amorphous Si49B28Fe23 oxide by ML-r2SCAN with HSE06's shift (remark: a learned potential made the glass; this method failed a lab check) → estimated Tauc optical gap 4.99 eV
hafnium germanium zirconium silicon oxide glass (Ge/(Hf+Ge+Zr+Si) = 0.29, Zr/(Hf+Ge+Zr+Si) = 0.16, Si/(Hf+Ge+Zr+Si) = 0.12) by ML-r2SCAN with HSE06's shift (remark: a learned potential made the glass; this method failed a lab check) → estimated Tauc optical gap 5.40 eV
GeTeSe glass (atomic ratio Ge:Te:Se = 25:25:50) by ML-r2SCAN with HSE06's shift (remark: a learned potential made the glass; this method failed a lab check) → estimated Tauc optical gap 1.15 eV
amorphous Si68Al21Zr11 oxynitride with 40% N by ML-r2SCAN with HSE06's shift (remark: a learned potential made the glass; this method failed a lab check) → estimated Tauc optical gap 4.01 eV
aluminum strontium boron oxide glass (Sr/(Al+Sr+B) = 0.12, B/(Al+Sr+B) = 0.12) by ML-r2SCAN with HSE06's shift (remark: a learned potential made the glass; this method failed a lab check) → estimated Tauc optical gap 5.69 eV
GeTaOx glass (Ge:Ta = 68:32) by ML-r2SCAN with HSE06's shift (remark: a learned potential made the glass; this method failed a lab check) → estimated Tauc optical gap 5.04 eV
germanium tungsten zinc oxide glass (W/(Ge+W+Zn) = 0.15, Zn/(Ge+W+Zn) = 0.09) by ML-r2SCAN with HSE06's shift (remark: a learned potential made the glass; this method failed a lab check) → estimated Tauc optical gap 4.58 eV
GeAs glass (atomic ratio Ge:As = 70:30) by ML-r2SCAN with HSE06's shift (remark: a learned potential made the glass; this method failed a lab check) → estimated Tauc optical gap 0.48 eV
amorphous Al83Ta9Te8 oxide by ML-r2SCAN with HSE06's shift (remark: a learned potential made the glass; this method failed a lab check) → estimated Tauc optical gap 4.82 eV
Si–Sb–Te glass (29 at.% Si, 24 at.% Sb and 47 at.% Te) by ML-r2SCAN with HSE06's shift (remark: a learned potential made the glass; this method failed a lab check) → estimated Tauc optical gap 0.79 eV
amorphous Si45Ti44Al11 oxide by ML-r2SCAN with HSE06's shift (remark: a learned potential made the glass; this method failed a lab check) → estimated Tauc optical gap 4.48 eV
silicon niobium oxide glass (Nb/(Si+Nb) = 0.12) by ML-r2SCAN with HSE06's shift (remark: a learned potential made the glass; this method failed a lab check) → estimated Tauc optical gap 5.22 eV
KAlCaSiOx glass (K:Al:Ca:Si = 28:26:25:21) by ML-r2SCAN with HSE06's shift (remark: a learned potential made the glass; this method failed a lab check) → estimated Tauc optical gap 5.29 eV
TeAlOx glass (Te:Al = 55:45) by ML-r2SCAN with HSE06's shift (remark: a learned potential made the glass; this method failed a lab check) → estimated Tauc optical gap 3.87 eV
amorphous Sr74Al26 oxide by ML-r2SCAN with HSE06's shift (remark: a learned potential made the glass; this method failed a lab check) → estimated Tauc optical gap 4.28 eV
Ge–P–Se–S glass (25 at.% Ge, 16 at.% P, 30 at.% Se and 29 at.% S) by ML-r2SCAN with HSE06's shift (remark: a learned potential made the glass; this method failed a lab check) → estimated Tauc optical gap 1.76 eV
Bi–P–Se–S glass (39 at.% Bi, 28 at.% P, 23 at.% Se and 10 at.% S) by ML-r2SCAN with HSE06's shift (remark: a learned potential made the glass; this method failed a lab check) → estimated Tauc optical gap 0.95 eV
Mo–As–Te–Se glass (17 at.% Mo, 19 at.% As, 42 at.% Te and 22 at.% Se) by ML-r2SCAN with HSE06's shift (remark: a learned potential made the glass; this method failed a lab check) → estimated Tauc optical gap 1.04 eV
Si-Al-Ca-O-N glass (cation ratio Si:Al:Ca = 75:19:6, N/(N+O) = 0.12) by ML-r2SCAN with HSE06's shift (remark: a learned potential made the glass; this method failed a lab check) → estimated Tauc optical gap 6.22 eV
amorphous Si62Nb25Al13 oxide by ML-r2SCAN with HSE06's shift (remark: a learned potential made the glass; this method failed a lab check) → estimated Tauc optical gap 4.71 eV
As–Sb–Se–S glass (5 at.% As, 38 at.% Sb, 23 at.% Se and 34 at.% S) by ML-r2SCAN with HSE06's shift (remark: a learned potential made the glass; this method failed a lab check) → estimated Tauc optical gap 1.56 eV
HfTaSiOx glass (Hf:Ta:Si = 67:20:13) by ML-r2SCAN with HSE06's shift (remark: a learned potential made the glass; this method failed a lab check) → estimated Tauc optical gap 5.07 eV
amorphous Ta55Bi29Ti16 oxide by ML-r2SCAN with HSE06's shift (remark: a learned potential made the glass; this method failed a lab check) → estimated Tauc optical gap 4.11 eV
AlTiOx glass (Al:Ti = 65:35) by ML-r2SCAN with HSE06's shift (remark: a learned potential made the glass; this method failed a lab check) → estimated Tauc optical gap 4.28 eV
La-Ta-O-N glass (cation ratio La:Ta = 50:50, N/(N+O) = 0.28) by ML-r2SCAN with HSE06's shift (remark: a learned potential made the glass; this method failed a lab check) → estimated Tauc optical gap 3.71 eV
In–Ge–Sb–Se glass (25 at.% In, 17 at.% Ge, 32 at.% Sb and 26 at.% Se) by ML-r2SCAN with HSE06's shift (remark: a learned potential made the glass; this method failed a lab check) → estimated Tauc optical gap 0.27 eV
ZrHfMgOx glass (Zr:Hf:Mg = 66:20:14) by ML-r2SCAN with HSE06's shift (remark: a learned potential made the glass; this method failed a lab check) → estimated Tauc optical gap 5.20 eV
amorphous Si41N36Ba17La6 oxide by ML-r2SCAN with HSE06's shift (remark: a learned potential made the glass; this method failed a lab check) → estimated Tauc optical gap 4.86 eV
TaSiBOx glass (Ta:Si:B = 41:29:30) by ML-r2SCAN with HSE06's shift (remark: a learned potential made the glass; this method failed a lab check) → estimated Tauc optical gap 5.10 eV
Sb–Te–S glass (6 at.% Sb, 73 at.% Te and 21 at.% S) by ML-r2SCAN with HSE06's shift (remark: a learned potential made the glass; this method failed a lab check) → estimated Tauc optical gap 0.56 eV
Ti–Y–S glass (62 at.% Ti, 31 at.% Y and 7 at.% S) by ML-r2SCAN with HSE06's shift (remark: a learned potential made the glass; this method failed a lab check) → estimated Tauc optical gap 2.56 eV
Zr-Al-Hf-Y-O-N glass (cation ratio Zr:Al:Hf:Y = 47:31:11:11, N/(N+O) = 0.42) by ML-r2SCAN with HSE06's shift (remark: a learned potential made the glass; this method failed a lab check) → estimated Tauc optical gap 3.44 eV